Values estimated by a neural network for possibly hypothetical materials:

film of Os on ZnO (0001) by ML-r2SCAN => γ_int 3.05 J/m²
1L-arsenene/Mo (111) by ML-r2SCAN+rVV10 with HSE06 band edges (remark: this method failed a lab check) => Schottky barrier height for electrons 1.10 eV
La7Cu16TmO32 (P1, no. 1) by ML-r2SCAN+U (remark: 4f levels left out) => estimated band gap 0.30 eV
Ca2Nd2O5 (Cmce, no. 64) by ML-HSE06 (remark: 4f levels left out) => estimated band gap 5.06 eV
CaSn7Pd8Se8 (P-1, no. 2) by ML-r2SCAN+rVV10 => formation energy from the elements -0.59 eV/atom
CdGeAs2 (I-42d), interstitial H by ML-r2SCAN+rVV10 with HSE06 band edges (remark: further charges may be stable) => (1+/0) charge transition level above the VBM 0.49 eV
amorphous Zr0.62Ta0.28Nb0.1O2.19 by ML-r2SCAN+rVV10 (remark: a learned potential made the glass) => formation energy per atom (E_form) -3.39 eV/atom
amorphous HfTiOx (Hf:Ti = 83:17) by ML-r2SCAN+rVV10 (remark: a learned potential made the glass) => formation energy per atom (E_form) -3.67 eV/atom
Sr3CdTa2O9 (P-3m1) by ML-r2SCAN => static εr 61.0
CaSnO3/PbHf0.25Ge0.75O3 heterojunction, (001) orientation, at the in-plane lattice constant of SrTiO3 by an ML model of a dielectric-dependent hybrid with spin–orbit coupling (remark: this method failed a lab check) => barrier height for electrons going from CaSnO3 to PbHf0.25Ge0.75O3 -0.59 eV
Na2TiN2 (I41/acd) by ML-r2SCAN => estimated band gap 2.03 eV
HgCaO2 (Pmmm, no. 47), (110) face by ML-r2SCAN+rVV10 => VBM depth below vacuum 5.01 eV
Sc4S (R-3m, no. 166), (0001) face by ML-r2SCAN => work function Φ 3.69 eV
film of NiSi2 on 4H-SiC (000-1) by ML-r2SCAN with HSE06 band edges (remark: this method failed a lab check) => Schottky barrier height for electrons 1.29 eV
AgAsIrO6 (P312, no. 149) by ML-r2SCAN+U (remark: without LO-TO splitting) => highest Γ-point phonon frequency 676 cm-1
Ba3Ta6Ge4Ru8O42 (P21/m, no. 11), T = 300 K by ML-r2SCAN => lattice thermal conductivity without isotope scattering 3.4 W/m-K